Machine-learning estimates, not calculations

Compound  Functional  Remark  Result
Ce(001) on TaN-ended Ta2N(−12−11) (ε-Fe2N structure)  surrogate r2SCAN+rVV10  this method has passed no lab check, and failed one on pairs that react  interfacial cleavage energy 2.85 J/m2
P213 RhSi(111) on Fm-3m Tl2PtCl6(111)  surrogate r2SCAN+rVV10  this method failed a lab check: work of separation  work of separation (WoS) 1.24 J/m2
Pnnm FeSe2(010) on Pnma LaLuO3(001)  surrogate r2SCAN+rVV10  -  work of separation (WoS) 0.79 J/m2
ScPt₃(100) [Pm3̄m] on SmRh(100) [Pm3̄m]  surrogate r2SCAN+rVV10  -  work of separation (WoS) 4.2 J/m2
BaAg₅(0001) [P6/mmm] on SiO₂(101) [I4̄2d]  surrogate r2SCAN+rVV10  this method failed a lab check: work of separation  work of separation (WoS) 2.02 J/m2
PdGe(111) [Pnma] on DyH₂(111) [Fm3̄m]  surrogate r2SCAN+rVV10  -  work of separation (WoS) 2.13 J/m2
P-6m2 LiPd(10-10) on P63/mmc Ru(10-10)  surrogate r2SCAN+rVV10  -  work of separation (WoS) 4.24 J/m2
P4132 Nb3Al2C(100) on Im-3m Ta(100)  surrogate r2SCAN+rVV10  -  work of separation (WoS) 4.36 J/m2
NbN(101̄0) [P6̄m2] on Co(111) [Fm3̄m]  surrogate r2SCAN+rVV10  -  work of separation (WoS) 3.34 J/m2
Cu(111) [Fm3̄m] on YB₁₂(100) [Fm3̄m]  surrogate r2SCAN+rVV10  -  work of separation (WoS) 3.01 J/m2
P-3m1 Nd2O3(0001) on I-42d ZnCN2(110)  surrogate r2SCAN+rVV10  -  work of separation (WoS) 0.93 J/m2
I4/mmm WSi2(101) on P6/mmm LaZn5(0001)  surrogate r2SCAN+rVV10  -  work of separation (WoS) 2.62 J/m2
Ta₃Al₂C(100) [P4₁32] on Ti₃Ge(110) [I4̄]  surrogate r2SCAN+rVV10  -  work of separation (WoS) 3.72 J/m2
TiAl(001) [P4/mmm] on Sr₂NI(101̄1) [R3̄m]  surrogate r2SCAN+rVV10  this method failed a lab check: work of separation  work of separation (WoS) 0.85 J/m2
MgB₉N(0001) [R3̄m] on K₂SO₄(100) [Pnma]  surrogate r2SCAN+rVV10  -  work of separation (WoS) 0.91 J/m2
TeO₂(110) [P4₁2₁2] on YI₃(0001) [R3̄]  surrogate r2SCAN+rVV10  -  work of separation (WoS) 0.21 J/m2
Ti₃B₄(001) [Immm] on Er₂O₂Se(0001) [P3̄m1]  surrogate r2SCAN+rVV10  this method failed a lab check: work of separation  work of separation (WoS) 2.08 J/m2
Ti₃AlC₂(0001) [P6₃/mmc] on FePt(001) [P4/mmm]  surrogate r2SCAN+rVV10  -  work of separation (WoS) 4.84 J/m2
TiAlN₂(110) [P4/mmm] [rock salt (100)] on SrTiN₂(001) [P4/nmm]  surrogate r2SCAN+rVV10  this method failed a lab check: work of separation  work of separation (WoS) 1.21 J/m2
NiSb(0001) [P6₃/mmc] on Mo₃Si(111) [Pm3̄n]  surrogate r2SCAN+rVV10  -  work of separation (WoS) 4.77 J/m2
Ti(101̄1) [P6₃/mmc] on GeSb₂Te₄(0001) [R3̄m]  surrogate r2SCAN+rVV10  this method failed a lab check: work of separation  work of separation (WoS) 2.39 J/m2
TbMg(110) [Pm3̄m] on CoGe₂(110) [Cmce]  surrogate r2SCAN+rVV10  -  work of separation (WoS) 2.88 J/m2
V-terminated cubic perovskite-structured SrVO₃(001)/Ga(010) interface  surrogate r2SCAN+rVV10  this method has passed no lab check, and failed one on pairs that react  interfacial cleavage energy 0.9 J/m2
F-43m NiMnSb(100) on Fm-3m PbS(100)  surrogate r2SCAN+rVV10  this method failed a lab check: work of separation  work of separation (WoS) 1.67 J/m2